{"formula": "BiCuP2Te6", "sg": "R-3", "xc": "ML-HSE06, on the structure from r2SCAN+rVV10", "HSE06 electronic dielectric constant": 13.7}
{"formula": "O2 V1", "sg": "Cmcm", "xc": "ML-HSE06, on the structure from r2SCAN+U", "HSE06 electronic dielectric constant": 4.72}
{"formula": "H1 La1 S1", "sg": "P63/mmc", "xc": "ML-r²SCAN", "high-frequency relative permittivity": 6.37}
{"formula": "GeSn13C14", "sg": "Pmm2", "xc": "ML-r²SCAN", "high-frequency dielectric constant ε_∞ (r2SCAN)": 9.2}
{"formula": "Bi1 In3 O6", "sg": "Ia-3", "xc": "ML-r²SCAN", "high-frequency dielectric constant ε_∞ (r2SCAN)": 5.12}
{"formula": "Am1 Br4 Li1", "sg": "Pnna", "xc": "ML-HSE", "high-frequency relative permittivity": 3.60}
{"formula": "O12 Pb3 Sn1 Ti2", "sg": "I-4", "xc": "ML-r²SCAN", "high-frequency dielectric constant ε_∞ (r2SCAN)": 6.41}
{"formula": "Al1 Ca2 O5 V1", "sg": "Ima2", "xc": "ML-r2SCAN+U and HSE06", "high-frequency relative permittivity": 3.70}
{"formula": "O8 Ti1 Tl4", "sg": "C2/m", "xc": "ML-r²SCAN", "high-frequency relative permittivity": 6.44}
{"formula": "Ge1 Se9 Si3 Sr1", "sg": "C2/c", "xc": "ML-HSE", "high-frequency relative permittivity": 5.71}
{"formula": "Cu3 Fe2 H6 O8", "sg": "Cc", "xc": "ML-HSE", "high-frequency relative permittivity": 3.96}
{"formula": "Tm2Mn2O7", "sg": "Fd-3m", "xc": "ML-HSE", "high-frequency relative permittivity": 5.98}
{"formula": "Ho1 K1 Te2", "sg": "P-421m", "xc": "ML-r²SCAN", "high-frequency dielectric constant ε_∞ (r2SCAN)": 6.20}
{"formula": "ordered GaBr1.5Cl0.5", "sg": "C2/m", "xc": "ML-r²SCAN", "high-frequency relative permittivity": 3.53}
{"formula": "Ag1 Ca4 O5", "sg": "P21/c", "xc": "ML-HSE06, on the structure from r2SCAN", "HSE06 electronic dielectric constant": 4.60}
{"formula": "Ag1 Ba1 La1 O1 S2", "sg": "Cmcm", "xc": "ML-r2SCAN and r2SCAN+rVV10", "high-frequency relative permittivity": 5.43}